Estimated by a model fitted to DFT

{"formula": "diamond cubic Si", "sg": "Fd-3m", "case": "nitrogen–palladium complex (N_i–Pd_Si)", "xc": "ML-predicted HSE", "remark": "shallow levels aren't counted", "E(0/−1) - E_VBM [eV]": 0.75}
{"formula": "cassiterite (SnO2)", "case": "magnesium–lanthanum complex (Mg_Sn–La_Sn)", "xc": "ML-HSE", "remark": "shallow levels aren't counted", "E(−1/−2) - E_VBM [eV]": 1.74}
{"formula": "diamond (C)", "case": "nickel–fluorine complex (Ni_i–F_i)", "xc": "ML-estimated HSE", "binding energy of the complex (F_i′ + Ni_i^× → (F_i–Ni_i)′, positive = bound) [eV]": 0.63}
{"formula": "zinc-blende GaP", "sg": "F-43m", "case": "silicon hopping between interstitial positions, q=0", "xc": "ML-estimated r²SCAN", "migration barrier [eV]": 0.8}
{"formula": "zircon-type HfSiO4", "case": "lanthanum–indium complex (La_Hf–In_Si)", "xc": "ML-HSE", "binding energy of the complex (Fermi level in the middle of the gap, positive = bound) [eV]": -0.38}
{"formula": "2H-MoS2", "case": "potassium–carbon complex (K_Mo–C_S)", "xc": "surrogate HSE", "binding energy of the complex (C_S^× + K_Mo′ → (C_S–K_Mo)′, positive = bound) [eV]": 1.54}
{"formula": "bcc Mo", "sg": "Im-3m", "case": "diffusion of the Sr_Mo-V_Mo complex", "xc": "surrogate r²SCAN", "migration barrier [eV]": 1.82}
{"formula": "bixbyite In2O3", "case": "lithium–zirconium complex (Li_i–Zr_In)", "xc": "surrogate HSE", "binding energy of the complex (Zr_In^• + Li_i^• → (Zr_In–Li_i)^••, positive = bound) [eV]": -0.35}
{"formula": "GeO2", "sg": "P42/mnm", "case": "C migration by the vacancy mechanism, rutile, on Ge's site, paired with a vacancy of Ge, charge -4", "xc": "ML-predicted HSE", "migration barrier [eV]": 2.74}
{"formula": "InGaZnO4", "sg": "P2/m", "case": "Cd on In's site next to Zn on In's site, an ordered alloy", "xc": "estimated HSE", "remark": "shallow levels aren't counted", "E(+1/0) - E_VBM [eV]": 0.17}
{"formula": "zinc-blende ZnSe", "sg": "F-43m", "case": "antimony hopping between interstitial positions, q=-1", "xc": "ML-r²SCAN", "migration barrier [eV]": 0.79}
{"formula": "alpha-quartz SiO2", "case": "tellurium–tin complex (Te_O–Sn_Si)", "xc": "ML-HSE", "remark": "shallow levels aren't counted", "E_CBM - E(0/−1) [eV]": 1.81}
{"formula": "CaF2", "sg": "Fm-3m", "case": "Li on Ca's site next to Mg on Ca's site", "xc": "surrogate HSE", "binding energy of the complex (Fermi level at the conduction band minimum, positive = bound) [eV]": -0.06}
{"formula": "rutile TiO2", "sg": "P42/mnm", "case": "manganese hopping between interstitial positions, q=+3", "xc": "ML-estimated HSE", "migration barrier [eV]": 1.12}
{"formula": "2H-AlN", "case": "iron–sulfur complex (Fe_i–S_N)", "xc": "ML-predicted HSE", "binding energy of the complex (S_N^× + Fe_i^× + e⁻ → (S_N–Fe_i)′, positive = bound) [eV]": 0.36}
{"formula": "zinc-blende CdTe", "sg": "F-43m", "case": "diffusion of the F_Te-V_Te complex, q=+3", "xc": "estimated r²SCAN", "migration barrier [eV]": 1.36}
{"formula": "wurtzite ZnO", "sg": "P63mc", "case": "diffusion of the P_O-V_O complex, q=-1", "xc": "ML-estimated r²SCAN", "migration barrier [eV]": 2.85}
{"formula": "4H-SiC", "case": "beryllium–germanium complex (Be_i–Ge_Si)", "xc": "estimated HSE", "binding energy of the complex (Ge_Si^× + Be_i^× → (Ge_Si–Be_i)^×, positive = bound) [eV]": 0.03}
{"formula": "2H-WS2", "sg": "P63/mmc", "case": "Ti on W's site next to interstitial Cu", "xc": "ML-predicted HSE", "remark": "shallow levels aren't counted", "E(0/−1) - E_VBM [eV]": 0.18}
{"formula": "bixbyite Y2O3", "sg": "Ia-3", "case": "diffusion of the P_O-V_O complex, q=+1", "xc": "ML-predicted r²SCAN", "migration barrier [eV]": 2.01}
{"formula": "hexagonal La2O3", "sg": "P-3m1", "case": "selenium–magnesium complex (Se_O–Mg_La)", "xc": "ML-predicted HSE", "binding energy of the complex (Mg_La^• + Se_O^•••• → (Mg_La–Se_O)^•••••, positive = bound) [eV]": 2.87}
{"formula": "zinc-blende BN", "case": "yttrium–germanium complex (Y_B–Ge_B)", "xc": "estimated HSE", "binding energy of the complex (neutral pair from neutral constituents, positive = bound) [eV]": 0.24}
{"formula": "corundum Al2O3", "sg": "R-3c", "case": "bromine hopping between interstitial positions, q=+3", "xc": "surrogate r²SCAN", "migration barrier [eV]": 2.73}
{"formula": "zinc-blende GaAs", "sg": "F-43m", "case": "vacancy of Ga next to interstitial F", "xc": "estimated HSE", "remark": "shallow levels aren't counted", "E(0/−1) - E_VBM [eV]": 0.54}
{"formula": "Si2N2O", "sg": "Cmc21", "case": "potassium–arsenic complex (K_i–As_O)", "xc": "ML-predicted HSE", "binding energy of the complex (As_O^× + K_i^• → (As_O–K_i)^•, positive = bound) [eV]": 0.38}
{"formula": "cubic ZnS", "case": "lithium–titanium complex (Li_i–Ti_Zn)", "xc": "surrogate HSE", "binding energy of the complex (Ti_Zn^× + Li_i^• → (Ti_Zn–Li_i)^•, positive = bound) [eV]": 0.31}
{"formula": "monoclinic HfO2", "case": "oxygen–copper complex (O_i–Cu_Hf)", "xc": "ML-predicted HSE", "binding energy of the complex (Cu_Hf^× + O_i^• → (Cu_Hf–O_i)^•, positive = bound) [eV]": 1.68}
{"formula": "HfZrO4", "sg": "Pc", "case": "vacancy–lithium complex (V_O–Li_Zr), compositionally ordered alloy", "xc": "ML-estimated HSE", "binding energy of the complex (Li_Zr′′′ + V_O′′ → (Li_Zr–V_O)′′′′′, positive = bound) [eV]": -0.55}
{"formula": "wurtzite GaN", "case": "tin–selenium complex (Sn_Ga–Se_N)", "xc": "ML-predicted HSE", "binding energy of the complex (Fermi level in the middle of the gap, positive = bound) [eV]": -0.85}
{"formula": "monoclinic ZrO2", "sg": "P21/c", "case": "Cl on O's site next to Nb on Zr's site", "xc": "ML-estimated HSE", "binding energy of the complex (Fermi level in the middle of the gap, positive = bound) [eV]": -0.09}
{"formula": "ZrSiO4", "sg": "I41/amd", "case": "nitrogen–arsenic complex (N_O–As_Zr)", "xc": "ML-HSE", "binding energy of the complex (As_Zr^• + N_O^••••• → (As_Zr–N_O)^••••••, positive = bound) [eV]": -0.79}
{"formula": "zinc-blende SiGe", "case": "carbon–carbon complex (C_i–C_i), compositionally ordered alloy", "xc": "surrogate HSE", "binding energy of the complex (C_i′ + C_i^× → (C_i–C_i)′, positive = bound) [eV]": 2.47}